Sr2OSe (No. 36) was studied in ML-DFT-HSE06, where its estimated band gap equals 3.22 eV.
Within an ML model of the study of a defect (r²SCAN, against HSE06's band edges), Co at the In position in orthorhombic silver indium disulfide (remark: further charges may be stable) is found to have a defect's formation energy in mid-gap, under the growth that favours it of 0.64 eV.
Within ML-r²SCAN with HSE06 band edges, V2B3 on AlGaAs2(110) (remark: this method failed a lab check) is found to have an electron barrier of 0.73 eV.
Within ML-r²SCAN with HSE06 band edges, S at the N position in Ba2ZnN2 (No. 139) (remark: further charges may be stable) is found to have a transition level above valence band (0/-1) of 1.33 eV.
Within ML-r²SCAN+rVV10 with HSE06 band edges, Fm-3m TiC(100) on I-42m Cu2HgSiTe4(001) (remark: this method failed a lab check) is found to have an electron barrier of 0.39 eV.
Sc2NbCo9 (No. 123) was studied in ML-DFT-r2SCAN, where its bulk modulus equals 155 GPa.
Ag(100)/Ca3PN(100), coincidence cell 3 was studied in ML-r²SCAN+rVV10 (remark: this method failed a lab check), where its work of separation equals 1.20 J/m².
Within ML-r²SCAN+rVV10, TaSi2(10-10)/MgPSe3(0001) (remark: this method failed a lab check) is found to have a work of separation of 1.22 J/m².